Machine-learning estimates for materials that may not exist (not simulated directly)

MgIn2S4 [I-4], (110) surface
functional: ML-RPBE
RPBE adsorption energy of H: 0.43 eV

CuAu(101)/fluorite-type BaF₂(110) stack
functional: ML-r2SCAN+rVV10 with HSE06 band edges
Schottky barrier Φn: 4.20 eV

C7H6Cl2N2S [P-1]
functional: ML-r2SCAN+rVV10
E_form: -0.06 eV/atom

AgK₂CsO₂ [I4/mmm]
functional: ML-r2SCAN+rVV10
estimated band gap: 2.06 eV

AlHf4N3 [P63/mmc], neutral N vacancy, N-rich
functional: ML-r2SCAN
energy of formation: 3.65 eV

F-43m CuBr(110) on Pnma GdGaO3(001)
functional: ML-r2SCAN+rVV10 with HSE06 band edges
remark: 4f levels left out
valence band discontinuity ΔEv (positive if higher in CuBr): 2.47 eV

Mn₃Zr₂Fr₆GeO₁₂ [P1̄]
functional: ML-r2SCAN+rVV10
estimated band gap: 1.69 eV

Si(110)/Yb₃Ge₅ interface, with Hf segregation
functional: ML-r2SCAN with HSE06 band edges
remark: this method failed a lab check
Schottky barrier Φn: 0.44 eV